Estimates, from a fitted model

# ML-estimated Debye temperature [K]; ML-estimated highest optical phonon frequency [cm⁻¹]; ML-estimated point of fusion [K]; ML-estimated thermal conductivity λ [W/(m K)]; ML-estimated atomic volume [Å³/atom]
LuMo6Pb6 (P6/mmm) | 256 262 1462 5.8 20.8
Ta3Si | 283 313 2625 13 16.65
LaNi2P0.7Ge1.3 | 334 294 1631 16 16.63
Y3Au | 183 161 1426 1.2 28.2
Zr3Te3AsO | 236 438 1774 2.0 23.6
B10H14Se | 321 3028 479 2.5 9.77
Hf0.74Ta0.26 (P6_3/mmc) | 158 160 2142 15 21.2
Ba3AlSb3 | 182 260 1413 0.8 38.1
Fe6WO12 | 513 796 1611 5.3 10.66
Fe0.95Te0.05 | 403 321 1616 24 12.47
TbPt5Al | 286 275 2000 25 16.27
NH3F | 360 2883 305 2.6 8.20
GeTePbSe | 154 197 880 0.62 28.2
CdBiSeO | 187 393 1075 1.0 20.8
MgPdSn | 265 239 1218 51 19.83
GaSiPd | 315 345 1002 25 15.51
V3In (Pm-3n) | 335 272 1585 7.4 15.42
Au3Pt4 | 211 177 1522 63 15.82
RuBr2 | 160 261 835 4.8 24.7
NaCl0.7Br0.3 | 278 184 1009 3.0 23.7
YbMg2P2 | 380 322 1815 4.1 21.3
Ir0.91S0.06Se1.94 | 246 307 1486 4.8 19.26
Sn4TeS6 | 213 317 956 1.4 24.6
La2Te5 | 195 167 1488 19 31.7